Estimates for ideal, clean interfaces

Within ML-r2SCAN+rVV10, Al(110) [Fm3̄m]/AlF₃(112̄0) [R3̄c] (remark: this method failed a lab check: work of separation) is found to have a work of separation (WoS) of 0.43 J m⁻².
Within ML-r2SCAN+rVV10, TiO(201) [C2/m]/CsAu(110) [Pm3̄m] (remark: this method failed a lab check: work of separation) is found to have a work of separation (WoS) of 1 J m⁻².
Within ML-r2SCAN+rVV10, Cu(110) [Fm3̄m]/Ti₃O(101̄0) [P3̄1c] is found to have a work of separation (WoS) of 3.75 J m⁻².
Cu(110) [Fm3̄m]/V₃Sn(110) [Pm3̄n] was studied in ML-r2SCAN+rVV10, where its work of separation (WoS) equals 4.26 J m⁻².
P6/mmm SrAg5(10-10) on I41/amd WB(001) was studied in ML-r2SCAN+rVV10, where its work of separation (WoS) equals 2.24 J m⁻².
LiZn(100) [Fd3̄m]/Mg(0001) [P6₃/mmc] was studied in ML-r2SCAN+rVV10, where its work of separation (WoS) equals 1.39 J m⁻².
Within ML-r2SCAN+rVV10, LaPb₃(111) [Pm3̄m]/SrGa₂Te₄(110) [Cccm] (remark: this method failed a lab check: work of separation) is found to have a work of separation (WoS) of 0.84 J m⁻².
CuGaSe₂(110) [I4̄2d]/CaTiO₃(001) [Pnma] was studied in ML-r2SCAN+rVV10, where its work of separation (WoS) equals 0.98 J m⁻².
FePt(101) [P4/mmm]/Ta₃Al₂C(100) [P4₁32] was studied in ML-r2SCAN+rVV10, where its work of separation (WoS) equals 3.74 J m⁻².
Within ML-r2SCAN+rVV10, Hf₃AlN(001) [Cmcm]/Ba₅Nb₄O₁₅(0001) [P3̄m1] (remark: this method failed a lab check: work of separation) is found to have a work of separation (WoS) of 1.39 J m⁻².
Pm-3m BaMoO3(110) on Fd-3m Bi2Ir2O7(110) was studied in ML-r2SCAN+rVV10, where its work of separation (WoS) equals 1.82 J m⁻².
Within ML-r2SCAN+rVV10, Fm-3m RbCl(110) on Pm-3m TlBr(110) is found to have a work of separation (WoS) of 0.34 J m⁻².
Within ML-r2SCAN+rVV10, the orthorhombic perovskite-structured CaSnO₃(001)/Pd(111) interface (remark: this method failed a lab check: a work of adhesion's change between two substrates) is found to have an interfacial cleavage energy of 1.56 J m⁻².
P63/mmc Zr(10-11) on P63/mmc Ho(0001) was studied in ML-r2SCAN+rVV10, where its work of separation (WoS) equals 2.82 J m⁻².
ZrN(100) [Fm3̄m]/Ir(111) [Fm3̄m] was studied in ML-r2SCAN+rVV10, where its work of separation (WoS) equals 3.73 J m⁻².
the tungsten carbide-structured MoC(101̄0)/Ce(001) interface was studied in ML-r2SCAN+rVV10 (remark: this method has passed no lab check, and failed one on pairs that react), where its interfacial cleavage energy equals 4.19 J m⁻².
Within ML-r2SCAN+rVV10, P-6m2 MoP(0001) on Cmcm ZrGe2(010) is found to have a work of separation (WoS) of 4.78 J m⁻².
Within ML-r2SCAN+rVV10, Co₂B(101) [I4/mcm]/YbPd(110) [Pm3̄m] is found to have a work of separation (WoS) of 2.87 J m⁻².
Within ML-r2SCAN+rVV10, ZnAl₂Se₄(100) [I4̄]/ZnGa₂Se₄(001) [I4̄] is found to have a work of separation (WoS) of 0.74 J m⁻².
Within ML-r2SCAN+rVV10, Im-3m Nb(110) on Aem2 Bi2TeO5(100) (remark: this method failed a lab check: work of separation) is found to have a work of separation (WoS) of 3.41 J m⁻².
Within ML-r2SCAN+rVV10, Co(101̄0) [P6₃/mmc]/Bi₂Al₄O₉(100) [Pbam] (remark: this method failed a lab check: work of separation) is found to have a work of separation (WoS) of 0.56 J m⁻².
ZrCoBi(110) [F4̄3m]/AlSb(110) [F4̄3m] was studied in ML-r2SCAN+rVV10, where its work of separation (WoS) equals 2.1 J m⁻².
Pm-3m SmRh(111) on Fm-3m Cu(100) was studied in ML-r2SCAN+rVV10, where its work of separation (WoS) equals 3.12 J m⁻².
Within ML-r2SCAN+rVV10, P6/mmm LaGa2(0001) on Fd-3m TiW(111) [bcc (111)] is found to have a work of separation (WoS) of 3.61 J m⁻².